Within ML-r2SCANh, K<sub>3</sub>P<sub>5</sub>O<sub>14</sub> (space group P31m) is found to have a static dielectric constant of 5.60. Within ML-r2SCAN, LaF3 (space group Pnma) is found to have a static dielectric constant of 13.5. magnesium zirconate (space group R-3) was studied in ML-HSE06, where its static dielectric constant equals 15.5. potassium lead sulfide (K<sub>4</sub>PbS<sub>4</sub>) (space group P2<sub>1</sub>/m) was studied in ML-r2SCAN, where its static dielectric constant equals 7.8. Within ML-r2SCAN, NaMg<sub>2</sub>(AlO<sub>3</sub>)Br<sub>2</sub> (space group R32) is found to have a static dielectric constant of 6.50. Within ML-r2SCAN, Ag4Sb6Te3SO23 (space group Ccc2) is found to have a static dielectric constant of 23.6. Within ML-r2SCAN, cesium rubidium tin oxide (CsRbSn<sub>2</sub>O<sub>3</sub>) (space group R-3m) is found to have a static dielectric constant of 9.6. manganese thiogallate (space group Pm) was studied in ML-r2SCAN, where its static dielectric constant equals 8.6. Within ML-r2SCAN and r2SCAN+rVV10, Cd4Te3S (space group R3m) is found to have a static dielectric constant of 10.5. Within ML-r2SCAN and r2SCAN+rVV10, SiNi<sub>2</sub>GeS<sub>6</sub> (space group C2/m) is found to have a static dielectric constant of 10.5. Cu<sub>4</sub>HoY<sub>7</sub>O<sub>16</sub> (space group Cm) was studied in ML-r2SCANh, where its static dielectric constant equals 15.4. Within ML-HSE06, Ho<sub>2</sub>MgGeO<sub>6</sub> (space group P2<sub>1</sub>/c) is found to have a static dielectric constant of 15.9. strontium bismuth oxide (Sr<sub>4</sub>Bi<sub>2</sub>O) (space group I4mm) was studied in ML-r2SCAN and r2SCAN+rVV10, where its static dielectric constant equals 20.0. rubidium magnesium selenide (Rb<sub>2</sub>Mg<sub>3</sub>Se<sub>4</sub>) (space group Pm) was studied in ML-r2SCAN+rVV10, where its static dielectric constant equals 8.3. vanadium ruthenium antimonide (VRuSb) (space group F-43m) was studied in ML-r2SCAN, where its static dielectric constant equals 47.8. Within ML-r2SCAN and r2SCAN+rVV10, InAlAs<sub>2</sub>S<sub>8</sub> (space group P222) is found to have a static dielectric constant of 5.54. Within ML-r2SCAN, lutetium arsenate (space group I4<sub>1</sub>/amd) is found to have a static dielectric constant of 9.5. Within ML-r2SCANh, calcium niobium oxide (Ca<sub>5</sub>Nb<sub>4</sub>O<sub>15</sub>) (space group P-3m1) is found to have a static dielectric constant of 73. cadmium zinc sulfide (Cd<sub>5</sub>Zn<sub>7</sub>S<sub>12</sub>) (space group C2) was studied in ML-r2SCANh, where its static dielectric constant equals 8.6. Zr4O11H6 (space group C2) was studied in ML-r2SCAN+U, with HSE06's ε∞, where its static dielectric constant equals 15.2. Within ML-r2SCAN, CsSi<sub>2</sub>AgTeSe<sub>4</sub> (space group P4/nmm) is found to have a static dielectric constant of 7.1. Within ML-r2SCAN+U and PBEsol+U, Sr7PbCu8O16 (space group I4/mmm) is found to have a static dielectric constant of 19.9. ErLaO3 (space group P63cm) was studied in ML-r2SCANh, where its static dielectric constant equals 15.2. PbGeS4 (space group P21/c) was studied in ML-r2SCAN, where its static dielectric constant equals 21.9. Rb2YPuS4 (space group P2/m) was studied in ML-r2SCAN and r2SCAN+rVV10, where its static dielectric constant equals 11.9. strontium silver copper oxide (Sr<sub>4</sub>AgCuO<sub>6</sub>) (space group Cmcm) was studied in ML-r2SCAN, where its static dielectric constant equals 13.8. copper sulfate (space group Pnma) was studied in ML-r2SCAN and HSE06, where its static dielectric constant equals 7.7. magnesium zirconium oxide (Mg<sub>2</sub>ZrO<sub>4</sub>) (space group Pbam) was studied in ML-r2SCAN, where its static dielectric constant equals 22.8. columbite-type ZrTi<sub>2</sub>O<sub>6</sub> was studied in ML-r2SCAN+U and HSE06, where its static dielectric constant equals 48.4. Within ML-r2SCAN+U and HSE06, tin cobalt fluoride (SnCo<sub>2</sub>F<sub>6</sub>) (space group P-31m) is found to have a static dielectric constant of 15.4. Within ML-r2SCAN, LaSbO<sub>2</sub>Se (space group Cmcm) is found to have a static dielectric constant of 24.8. MnNb2F12 (space group P1) was studied in ML-r2SCAN+U+rVV10 and HSE06, where its static dielectric constant equals 6.15.